These calculated values have been blurred a little, so none is exact

formula  space group  case  functional  result
monoclinic zirconium dioxide  -  pair made of hafnium replacing zirconium and titanium replacing zirconium  approximate HSE06  (+1/0) defect level above the top of the valence band 0.36 eV
monoclinic HfO2  P21/c  Ta on Hf's site  approximate HSE06  (+1/0) defect level above the top of the valence band 4.15 eV
HZO (HfZrO4)  Pc  pair made of aluminum replacing zirconium and tungsten replacing hafnium, ordered alloy phase  approximate HSE06  (−2/−3) defect level above the top of the valence band 4.69 eV
alpha-aluminum oxide  -  pair made of calcium replacing aluminum and gallium replacing aluminum  approximate HSE06  (+2/+1) defect level above the top of the valence band 0.44 eV
magnesia (MgO)  Fm-3m  pair made of aluminum replacing magnesium and a magnesium vacancy  approximate HSE06  (0/−1) defect level above the top of the valence band 0.69 eV
carbon (C)  Fd-3m  substitutional nitrogen  approximate HSE06  (+1/0) defect level above the top of the valence band 3.32 eV
wurtzite aluminum nitride  P6_3mc  hafnium replacing aluminum  approximate HSE06  (0/−1) defect level above the top of the valence band 5.31 eV
β-gallium(III) oxide  C2/m  pair made of beryllium replacing gallium and magnesium replacing gallium  approximate HSE06  (0/−1) defect level above the top of the valence band 1.42 eV
low quartz (silicon dioxide)  -  pair made of hafnium replacing silicon and tin replacing silicon  approximate HSE06  (+1/0) defect level above the top of the valence band 0.06 eV
α-quartz germania  -  aluminum replacing germanium  approximate HSE06  (0/−1) defect level above the top of the valence band 1.39 eV